Estimated by a model fitted to DFT

* rock-salt TbTe(100) deposited on cubic TaC(100): surrogate r2SCAN+rVV10 ideal work of separation 1.21 J m-2
* rhombohedral AgInO2(01-12) deposited on cubic Ag2O(110): surrogate r2SCAN+rVV10 ideal work of separation 1.38 J m-2
* fluorite-type HgF2(110) deposited on cubic PbSe(110): surrogate r2SCAN+rVV10 ideal work of separation 0.96 J m-2
* orthorhombic FeAl3Si2(001) deposited on monoclinic Co2Al9(001): surrogate r2SCAN+rVV10 ideal work of separation 3.24 J m-2
* hexagonal TiSe(10-10) deposited on tetragonal Sn(101): surrogate r2SCAN+rVV10 ideal work of separation 0.91 J m-2
* tetragonal GeO2(110) deposited on β-Lu2Si2O7(110): surrogate r2SCAN+rVV10 ideal work of separation 0.94 J m-2
* bcc W(100) deposited on orthorhombic CaBr2(010): surrogate r2SCAN+rVV10 (remark: this method failed a lab check: work of separation) ideal work of separation 0.84 J m-2
* V(110) coating on scheelite-structured BaWO4(001): surrogate r2SCAN+rVV10 (remark: this method failed a lab check: a work of adhesion's change between two substrates) ideal work of separation 1.71 J m-2